crystal, space group, theory, result
Au3In4Mn3S14Si2, R-3m, ML-r²SCAN, Ranganathan–Ostoja-Starzewski anisotropy index 0.74
Cs3EuGe2O7, P63/mmc, ML-r²SCAN shifted to the HSE06 gap, real part of the refractive index at 589 nm with the electric field perpendicular to c 1.71